Estimates from a network trained on simulations for possibly hypothetical materials (not calculations).

amorphous Ge38Sb54Si8 by ML-r²SCAN with HSE06's shift (remark: a learned potential made the glass; this method failed a lab check) -> predicted Tauc gap 0.27 eV
1L MoS2 on an In (001) electrode by ML-r²SCAN+rVV10 -> unrelaxed work of separation 0.43 J/m²